## triclinic Ag(SbF₆)₂ (P1̄, #2)
ML-r2SCAN+rVV10 results
maximum phonon wavenumber: 708 1/cm

## orthorhombic CuGaHfSe₃ (Cmcm, #63)
ML-r2SCAN+rVV10 results
maximum phonon wavenumber: 232 1/cm

## orthorhombic Ba₂HgZrS₅ (Cmc2₁, #36)
ML-r2SCAN+rVV10 results
maximum phonon wavenumber: 352 1/cm

## BiPSe2O2 (P-1)
ML-r2SCAN+rVV10 results
maximum phonon wavenumber: 1080 1/cm